Calculated results with some random noise added

Task: estimate the approximate HSE06 result for a nearest-neighbor pair of Zr in place of one Hf atom and S on the O site in monoclinic HfO2 (space group P21/c) (remark: S_O–Zr_Hf(+6) has rearranged away from the named sites; S_O–Zr_Hf(+6) may not be converged).
Answer: depth of the +6/+4 level below the CBM 5.06 eV